These calculated values have been blurred a little, so none is exact.

Within approximate r2SCAN meta-GGA, the Eb (> 0 is attractive) for B_C′ + H_i′ → (B_C–H_i)′′ for a complex of B at the C position and a H interstitial defect in 4H-carborundum comes to -0.25 eV.
For InxAl1−xAs (x = 0.6875)/InxAl1−xAs (x = 0.5) (substrate: InP(001)), we find the approximate HSE06 with spin–orbit coupling valence band offset Ev(In0.6875Al0.3125As) − Ev(In0.5Al0.5As) to be -0.1 eV.
If approximate HSE06 hybrid DFT is used for migration of the As_Si–V_Si pair in 4H-carborundum (P6_3mc, no. 186, doubly negative, unpaired electrons: 1), the resulting energy of the highest saddle point for an impurity jump is 2.53 eV.
The impurity energy at the interface relative to the Ge interior that approximate HSE06 hybrid DFT assigns to zinc replacing germanium or silicon at the interface between the Ge layer and the Si0.25Ge0.75(001) substrate (areal density 1.59 × 10¹⁴ cm⁻²) (remark: the alloy is an ordered stand-in) is 0.0 eV.
Result for AlxGa1−xSb (x = 0.5)/In0.4375Al0.5625As0.375Sb0.625 (substrate: Al0.5Ga0.5Sb(001)), approximate HSE06 with spin–orbit coupling level, conduction band offset Ec(In0.4375Al0.5625As0.375Sb0.625) − Ec(Al0.5Ga0.5Sb): -0.24 eV.
We report the approximate HSE06 hybrid DFT valence band offset Ev(Ge) − Ev(Si) for the interface of Ge on Si(111) as about 1.1 eV.
The table lists the approximate PBE0 (+/0) level relative to the valence band maximum for Li on Zn's site next to Zn on Ga's site in InGaZnO4 (P2/m, an ordered alloy) as 0.65 eV.
